Machine-learning estimates for known or invented materials (not calculations):

ML-r²SCAN+U shifted to the HSE06 gap run on Rb6CaMgNi4F18 [P2_1] finished: predicted onset above band gap = 0.122 eV
ML-r²SCAN+rVV10 shifted to the HSE06 gap run on NH4CH2NO2 [Pca2_1] finished: predicted onset above band gap = 0.569 eV
ML-r²SCAN+U shifted to the HSE06 gap run on CuZrWO6 [P4_2nm] finished: predicted onset above band gap = 0.097 eV
ML-r²SCAN+U shifted to the HSE06 gap run on ZnMnSiO4 [Cmcm] finished: predicted onset above band gap = 1.260 eV
ML-r²SCAN shifted to the HSE06 gap run on RbGd2CuTe4 [Cmcm] finished: predicted onset above band gap = 0.477 eV
ML-r²SCAN shifted to the HSE06 gap run on Ba7ZnNb16O48 [Pm] finished: predicted onset above band gap = 0.500 eV
ML-r²SCAN shifted to the HSE06 gap run on KYGe [Pnma] finished: predicted onset above band gap = 0.141 eV
ML-r²SCAN+rVV10 shifted to the HSE06 gap run on Na3PaGe2Se6 [C2/m] finished: predicted onset above band gap = 0.328 eV